amorphous Al₃₂.₇Si₅.₇B₂.₅O₄₉.₁N₁₀.₁ was studied in ML-r2SCAN+rVV10 (remark: a learned potential made the glass), where its Young's modulus of elasticity equals 157 GPa. Within ML-DD-RSH-CAM, Nd vacancy in Nd2Ti2SiO9 [C2/m] (remark: further charges may be stable; 4f levels left out) is found to have a (+/0) thermodynamic transition level above the valence band edge of 2.08 eV.